Properties predicted by machine learning for real and hypothetical materials:

* La3 Li4 Sc1 Te8 (P-4): ML-hybrid DFT (HSE06) estimated band-gap energy 1.80 eV
* Ge1 Li2 Mg1 Se4 (Pmn2_1): ML-hybrid DFT (HSE06) estimated band-gap energy 2.87 eV
* Br2 H10 N4 Si14 (Cmcm): ML-hybrid DFT (HSE06) estimated band-gap energy 2.28 eV
* Bi1 Cr3 La7 O21 (C2/c): ML-hybrid DFT (HSE06) estimated band-gap energy 2.47 eV
* Au1 Sb3 Sr2 (P-4m2): ML-hybrid DFT (HSE06) estimated band-gap energy 0.00 eV
* PdGe11S24 (R-3): ML-HSE06+D3 estimated band-gap energy 1.57 eV
* Bi1 Ca1 Hf1 Ni2 S1 (P-4m2): ML-hybrid DFT (HSE06) estimated band-gap energy 0.00 eV
* Cs2 Pd3 Ta1 Te6 (R-3m): ML-hybrid DFT (HSE06) estimated band-gap energy 0.04 eV
* LiAgSiF6 (P-31c): ML-G0W0 with spin-orbit coupling estimated band-gap energy 7.71 eV
* B2 Ba7 Eu3 La1 O24 Te3 (R3m): ML-hybrid DFT (HSE06) estimated band-gap energy 1.74 eV
* Ba1 Lu2 O8 Th2 (R-3m): ML-hybrid DFT (HSE06) estimated band-gap energy 4.90 eV
* Ba1 O7 Sr1 V2 (Pnma): ML-hybrid DFT (HSE06) estimated band-gap energy 4.98 eV
* ZnGeSnO5 (Pna21): ML-hybrid DFT (HSE06) estimated band-gap energy 3.54 eV
* Cd1 Cl6 Tl1 V1 (C2): ML-hybrid DFT (HSE06) estimated band-gap energy 2.56 eV
* Cu1 Pd1 Rh1 Sn1 (F-43m): ML-hybrid DFT (HSE06) estimated band-gap energy 0.00 eV
* Au1 Ga1 S2 (I-42d): ML-hybrid DFT (HSE06) estimated band-gap energy 1.14 eV